# Values estimated by a neural network for possibly hypothetical materials (not simulated directly)

Within ML-r²SCAN+rVV10 with HSE06 band edges, interstitial Ra in Ra5Se4S [Immm] (in the growth that favours it most) (remark: further charges may be stable) is found to have a ΔHf (EF = E_VBM + Eg/2) of 1.0 eV.

Within ML-r²SCAN with HSE06 band edges, Zr on Bi's site in Bi2O3 [P21/c] (in the growth that favours it most) (remark: further charges may be stable) is found to have a ΔHf (EF = E_VBM + Eg/2) of 0.9 eV.

Li_Pb in dicalcium plumbide (Ca2Pb) [Pnma] (in the growth that favours it most) was studied in ML-r²SCAN with HSE06 band edges (remark: further charges may be stable), where its ΔHf (EF = E_VBM + Eg/2) equals 0.3 eV.

Interstitial H in TiO2 [Pbcn] was studied in an ML model of the study of a defect (r²SCAN, against HSE06's band edges) (remark: further charges may be stable), where its formation energy of the defect with the Fermi level at mid-gap, under growth conditions that favour it equals -0.2 eV.

H_i in silicon(IV) oxide (SiO2) [C2/c] (in the growth that favours it most) was studied in ML-r²SCAN with HSE06 band edges (remark: further charges may be stable), where its ΔHf (EF = E_VBM + Eg/2) equals 2.0 eV.

F on O's site in HfTiO4 [I41/a] (in the growth that favours it most) was studied in ML-r²SCAN with HSE06 band edges (remark: further charges may be stable), where its ΔHf (EF = E_VBM + Eg/2) equals -0.9 eV.

Mg_Al in Al5C3N [P63/mmc] (in the growth that favours it most) was studied in ML-r²SCAN with HSE06 band edges (remark: further charges may be stable), where its ΔHf (EF = E_VBM + Eg/2) equals 0.4 eV.

Interstitial O in Zn2GeO4 [I-4] was studied in an ML model of the study of a defect (r²SCAN, against HSE06's band edges) (remark: further charges may be stable), where its formation energy of the defect with the Fermi level at mid-gap, under growth conditions that favour it equals 3.2 eV.

N_O in ordered Sn0.5Si0.5O2 [I41/a] (in the growth that favours it most) was studied in ML-r²SCAN with HSE06 band edges (remark: further charges may be stable), where its ΔHf (EF = E_VBM + Eg/2) equals 2.9 eV.

Cr_Ca in Sr3Ca2Si2N6 [C2/c] (in the growth that favours it most) was studied in ML-r²SCAN with HSE06 band edges (remark: further charges may be stable), where its ΔHf (EF = E_VBM + Eg/2) equals 2.0 eV.

V_O in bismuth calcium niobate (CaBi2Nb2O9) [Cmc21] (in the growth that favours it most) was studied in ML-r²SCAN with HSE06 band edges (remark: further charges may be stable), where its ΔHf (EF = E_VBM + Eg/2) equals 0.0 eV.

Within ML-r²SCAN with HSE06 band edges, Cl_O in RbDyO2 [R-3m] (in the growth that favours it most) (remark: further charges may be stable) is found to have a ΔHf (EF = E_VBM + Eg/2) of 1.9 eV.

Within ML-r²SCAN with HSE06 band edges, Cl_O in Ba2MgRhO6 [Fm-3m] (in the growth that favours it most) (remark: further charges may be stable) is found to have a ΔHf (EF = E_VBM + Eg/2) of 1.7 eV.

Within ML-r²SCAN with HSE06 band edges, Mn on Ca's site in Ca3HfZr2N6 [C2/m] (in the growth that favours it most) (remark: further charges may be stable) is found to have a ΔHf (EF = E_VBM + Eg/2) of 0.4 eV.

Within an ML model of the study of a defect (r²SCAN, against HSE06's band edges, with one trapped carrier's self-interaction removed), Mg_i in BiAlO4 [I41md] (remark: further charges may be stable) is found to have a formation energy of the defect with the Fermi level at mid-gap, under growth conditions that favour it of 0.9 eV.

Nb_Rh in RhNb3O8 [P21/c] (in the growth that favours it most) was studied in ML-r²SCAN with HSE06 band edges (remark: further charges may be stable), where its ΔHf (EF = E_VBM + Eg/2) equals 1.6 eV.